{"compound": "CdCuSi2F12", "space_group": "P-1", "method": "ML-DFT-HSE06", "predicted lowest direct bandgap [eV]": 5.10}
{"compound": "Mn(ScF4)F", "space_group": "C2/c", "method": "ML-DFT-HSE06", "predicted lowest direct bandgap [eV]": 5.62}
{"compound": "Zr15GeW2O36", "space_group": "I-4m2", "method": "ML-DFT-HSE06", "predicted lowest direct bandgap [eV]": 2.27}
{"compound": "tungsten tin fluoride (WSn2F8)", "space_group": "Cc", "method": "ML-DFT-HSE06", "predicted lowest direct bandgap [eV]": 2.67}
{"compound": "NaAgGeS3", "space_group": "Cc", "method": "ML-r²SCAN+rVV10", "predicted lowest direct bandgap [eV]": 1.88}
{"compound": "B3VO7", "space_group": "C222_1", "method": "ML-DFT-r2SCAN", "predicted lowest direct bandgap [eV]": 2.10}
{"compound": "ZnPdO3", "space_group": "Pnma", "method": "ML-DFT-HSE06", "predicted lowest direct bandgap [eV]": 1.95}
{"compound": "KLaTeSe", "space_group": "R3m", "method": "ML-r²SCAN+rVV10", "predicted lowest direct bandgap [eV]": 2.50}
{"compound": "lithium bismuth oxide (Li4Bi2O)", "space_group": "P1", "method": "ML-GW (G₀W₀@r²SCAN)", "predicted lowest direct bandgap [eV]": 1.04}
{"compound": "Cu2MgSnSe2S2", "space_group": "Fmm2", "method": "ML-DFT-HSE06", "predicted lowest direct bandgap [eV]": 1.21}
{"compound": "Mg2CdSi3Ag6Te12", "space_group": "I-4", "method": "ML-DFT-r2SCAN", "predicted lowest direct bandgap [eV]": 1.19}
{"compound": "YGaSe2", "space_group": "C2/m", "method": "ML-r²SCAN+rVV10", "predicted lowest direct bandgap [eV]": 1.23}
{"compound": "calcium niobium tin oxide (Ca2Nb2SnO10)", "space_group": "P2_1/c", "method": "ML-r²SCAN+rVV10", "predicted lowest direct bandgap [eV]": 2.79}
{"compound": "Al5Zn3Ga3Cu6Se12S6", "space_group": "Pm", "method": "ML-DFT-r2SCAN", "predicted lowest direct bandgap [eV]": 1.23}
{"compound": "K6Fe(SO4)4", "space_group": "P2_1/c", "method": "ML-DFT-HSE06", "predicted lowest direct bandgap [eV]": 4.39}
{"compound": "CrH2S3O10", "space_group": "P2_1/c", "method": "ML-r²SCAN+U", "predicted lowest direct bandgap [eV]": 2.23}
{"compound": "Ba13V2H6O15", "space_group": "C2", "method": "ML-DFT-r2SCAN", "predicted lowest direct bandgap [eV]": 2.51}
{"compound": "La4Al2Co2SnO14", "space_group": "P41", "method": "ML-r²SCAN+U", "predicted lowest direct bandgap [eV]": 2.00}
{"compound": "K2TmPt2O2N3", "space_group": "R-3m", "method": "ML-DFT-HSE06", "remark": "4f levels left out", "predicted lowest direct bandgap [eV]": 2.42}
{"compound": "gallium aluminum selenide (GaAlSe3)", "space_group": "R3m", "method": "ML-DFT-HSE06", "predicted lowest direct bandgap [eV]": 1.88}
{"compound": "ZrH2I6", "space_group": "P-1", "method": "ML-DFT-HSE06", "predicted lowest direct bandgap [eV]": 2.42}
{"compound": "K4ICl3", "space_group": "Cmmm", "method": "ML-r²SCAN+rVV10", "predicted lowest direct bandgap [eV]": 4.74}
{"compound": "rubidium neptunium bromide (RbNpBr6)", "space_group": "C2/c", "method": "ML-DFT-HSE06", "predicted lowest direct bandgap [eV]": 1.84}
{"compound": "CrInCu3Cl6O21", "space_group": "Imm2", "method": "ML-r²SCAN+U", "predicted lowest direct bandgap [eV]": 0.57}